Estimates for ideal, clean interfaces

Fm3̄m TaN (100) on a Cmme Pb₂OClF (010) substrate
functional: surrogate r2SCAN+rVV10
remark: this method failed a lab check: work of separation
interface separation energy: 0.65 J/m²

I4/m Nb₅Te₄ (110) on a P3̄m1 CaMg₂Bi₂ (101̄1) substrate
functional: surrogate r2SCAN+rVV10
remark: this method failed a lab check: work of separation
interface separation energy: 0.49 J/m²

P4/mbm Mo3B2(110) on I4/mcm Ta2Ni(110)
functional: surrogate r2SCAN+rVV10
interface separation energy: 6.03 J/m²

P6/mmm CoSn (0001) on a P6/mmm SrPd₅ (101̄0) substrate
functional: surrogate r2SCAN+rVV10
interface separation energy: 3.37 J/m²

Pnma LaRhO₃ (110) on a P6̄m2 GaSe (0001) substrate
functional: surrogate r2SCAN+rVV10
interface separation energy: 0.48 J/m²

P6₃/mmc Zn (0001) on a R3̄m GeSb₂Te₄ (0001) substrate
functional: surrogate r2SCAN+rVV10
remark: this method failed a lab check: work of separation
interface separation energy: 0.51 J/m²

NiAl (110)/ScB₂ (101̄1) (aluminium diboride type) interface
functional: surrogate r2SCAN+rVV10
remark: this method has passed no lab check, and failed one on pairs that react
work of interfacial separation per unit area: 3.06 J/m²

Zr (0001)/Re-terminated ReB₂ (0001) (rhenium diboride type) interface
functional: surrogate r2SCAN+rVV10
remark: this method has passed no lab check, and failed one on pairs that react
work of interfacial separation per unit area: 4.84 J/m²

Cr (110)/B₂O₃ (011̄1) (trigonal boria type) interface
functional: surrogate r2SCAN+rVV10
remark: this method failed a lab check: a work of adhesion's change between two substrates
work of interfacial separation per unit area: 1.06 J/m²

Pm3̄m ScPt₃ (110) on a Pnma La₂TiO₅ (001) substrate
functional: surrogate r2SCAN+rVV10
remark: this method failed a lab check: work of separation
interface separation energy: 2.12 J/m²

Pm3̄m LiTl (110) on a Fm3̄m YSe (100) substrate
functional: surrogate r2SCAN+rVV10
interface separation energy: 0.72 J/m²

Zr (0001)/Ti-terminated PbTiO₃ (100) (tetragonal perovskite type) interface
functional: surrogate r2SCAN+rVV10
remark: this method failed a lab check: a work of adhesion's change between two substrates
work of interfacial separation per unit area: 3.23 J/m²

R3̄m Bi (011̄2) on an Im3̄m W (110) substrate
functional: surrogate r2SCAN+rVV10
interface separation energy: 2.64 J/m²

P6₃/mmc Ru (101̄0) on an I4/mmm MoSi₂ (110) substrate
functional: surrogate r2SCAN+rVV10
interface separation energy: 4.87 J/m²

P3₁21 Se (101̄0) on a P3̄m1 TiS₂ (0001) substrate
functional: surrogate r2SCAN+rVV10
interface separation energy: 0.28 J/m²

Ccce AuSn₄ (010) on a P6₃/mmc PdTe (101̄1) substrate
functional: surrogate r2SCAN+rVV10
interface separation energy: 1.2 J/m²

Nb (110)/C (110) (diamond structure) interface
functional: surrogate r2SCAN+rVV10
remark: this method failed its lab check
work of interfacial separation per unit area: 5.67 J/m²

P6₃/mmc Cr₂AlC (0001) on a P6₃22 BaAl₂O₄ (0001) substrate
functional: surrogate r2SCAN+rVV10
remark: this method failed a lab check: work of separation
interface separation energy: 1.91 J/m²

Fm3̄m TiN (100) on a P4₂/mnm FeF₂ (001) substrate
functional: surrogate r2SCAN+rVV10
remark: this method failed a lab check: work of separation
interface separation energy: 1.49 J/m²

Fd-3m MgCu2(100) on P63/mmc V2GaC(0001)
functional: surrogate r2SCAN+rVV10
interface separation energy: 3.64 J/m²

P6₃/mcm Hf₅Si₃ (101̄1) on a P3̄m1 SrMg₂N₂ (0001) substrate
functional: surrogate r2SCAN+rVV10
remark: this method failed a lab check: work of separation
interface separation energy: 2.11 J/m²

Pm3̄m MgAg (110) on a Fm3̄m ThSe (100) substrate
functional: surrogate r2SCAN+rVV10
interface separation energy: 1.06 J/m²

I4₁/a BaAu₂O₄ (112) on a Fd3̄m Ag₂MoO₄ (110) substrate
functional: surrogate r2SCAN+rVV10
interface separation energy: 1.8 J/m²

P6₃/mmc MoSe₂ (0001) on a R3̄m TlSbTe₂ (0001) substrate
functional: surrogate r2SCAN+rVV10
interface separation energy: 0.27 J/m²